Y2GeS5 in P21/c, point defect Vac_{Y}
functional: ML-HSE06
remark: further charges may be stable
(−1/0) charge transition level above the VBM: 0.9 eV